Estimates, from a fitted model

# ML-estimated lattice constant a [Å]; ML-estimated formation enthalpy [eV atom⁻¹]; ML-estimated linear thermal expansion coefficient [ppm/K]; ML-estimated thermal conductivity [W/(m K)]; ML-estimated Debye temperature [kelvin]
BCo₄Sm (P6/mmm, #191) = 5.12 -0.29 11.2 17.6 400
Y₂Sn₂O₅Se₂ (I4/mmm, #139) = 4.29 -2.46 9.7 3.04 350
Rb₂MgMnF₆ (R3̄m, #166) = 5.36 -3.32 18.6 2.43 410
FeRhPt (Fd3̄m, #227) = 3.94 -0.20 9.9 35.5 320
Rb₂Al₄HgC₄ (R3̄c, #167) = 5.07 -0.11 11.7 5.6 400
V₄Al₀.₈Pt₀.₂C₂.₆₉ (P6₃/mmc, #194) = 2.92 -0.57 9.2 17.7 670
Ta₃Fe (Pm3̄n, #223) = 5.11 -0.08 6.7 16.8 310
RuGeAu (P6₃mc, #186) = 4.07 -0.08 11.2 8.2 260